a-(SiO2)0.842(Al2O3)0.093(SrO)0.066
functional: an ML model of a learned potential
mass density ρm: 2.4 g/cm3

amorphous Sb54Al28Ta18 oxynitride with 12% N
functional: an ML model of a learned potential
mass density ρm: 5.2 g/cm3

a-Si0.55Y0.23Sr0.22O1.382N0.188
functional: an ML model of a learned potential
mass density ρm: 3.6 g/cm3

a-(SrO)0.526(SiO2)0.421(Al2O3)0.053
functional: an ML model of a learned potential
mass density ρm: 3.6 g/cm3

a-(Sc2O3)0.398(SiO2)0.438(Y2O3)0.117(Al2O3)0.047
functional: an ML model of a learned potential
mass density ρm: 3.6 g/cm3

a-Ge18As21Te61
functional: an ML model of a learned potential
mass density ρm: 5.2 g/cm3

amorphous Sb47Sr44Ti9 oxide
functional: an ML model of a learned potential
mass density ρm: 4.5 g/cm3

amorphous La51Si43Ti6 oxynitride with 28% N
functional: an ML model of a learned potential
mass density ρm: 4.9 g/cm3

a-Ge28Te8Se64
functional: an ML model of a learned potential
mass density ρm: 4.1 g/cm3

a-(Y2O3)0.266(Ta2O5)0.266(SiO2)0.387(Al2O3)0.081
functional: an ML model of a learned potential
mass density ρm: 5.3 g/cm3

a-Ge18Si6Sb4Se10S62
functional: an ML model of a learned potential
mass density ρm: 2.6 g/cm3

a-Ge32As13S55
functional: an ML model of a learned potential
mass density ρm: 3.1 g/cm3

amorphous Si50Mg32Al18 oxide
functional: an ML model of a learned potential
mass density ρm: 2.5 g/cm3

a-(SiO2)0.429(SrO)0.381(Ta2O5)0.19
functional: an ML model of a learned potential
mass density ρm: 4.9 g/cm3

a-(MgO)0.889(Al2O3)0.111
functional: an ML model of a learned potential
mass density ρm: 2.9 g/cm3

amorphous Ge19Si11Te70
functional: an ML model of a learned potential
mass density ρm: 5.0 g/cm3

a-Si0.81Y0.19O1.117N0.526
functional: an ML model of a learned potential
mass density ρm: 3.1 g/cm3

a-Al0.76Zr0.24O1.042N0.385
functional: an ML model of a learned potential
mass density ρm: 3.7 g/cm3

91.9SiO2-5.4Y2O3-2.7Ta2O5 glass (mol%)
functional: an ML model of a learned potential
mass density ρm: 2.7 g/cm3

amorphous Sb64Sr36 oxide
functional: an ML model of a learned potential
mass density ρm: 4.5 g/cm3

amorphous Y32Al26La22Sb20 oxide
functional: an ML model of a learned potential
mass density ρm: 4.8 g/cm3

a-Ge26As11Se63
functional: an ML model of a learned potential
mass density ρm: 4.0 g/cm3

a-Si0.8La0.15Mg0.05O1.295N0.387
functional: an ML model of a learned potential
mass density ρm: 3.2 g/cm3

amorphous S46Y33La21 oxynitride with 8% N
functional: an ML model of a learned potential
mass density ρm: 4.5 g/cm3

a-Si0.82Al0.18O1.163N0.498
functional: an ML model of a learned potential
mass density ρm: 2.6 g/cm3

a-Si90As10 (at.%)
functional: an ML model of a learned potential
mass density ρm: 3.9 g/cm3

amorphous Ga13Te87
functional: an ML model of a learned potential
mass density ρm: 5.6 g/cm3

a-Ge30Si4As4Te7Se55
functional: an ML model of a learned potential
mass density ρm: 4.2 g/cm3

amorphous Al68Mg18La10Si4 oxide
functional: an ML model of a learned potential
mass density ρm: 3.4 g/cm3

a-Ga25Si23Te44Se8
functional: an ML model of a learned potential
mass density ρm: 4.5 g/cm3

a-Ge16Sb24Te60
functional: an ML model of a learned potential
mass density ρm: 5.8 g/cm3

amorphous Al39Mg30Ti22Si9 oxide
functional: an ML model of a learned potential
mass density ρm: 3.2 g/cm3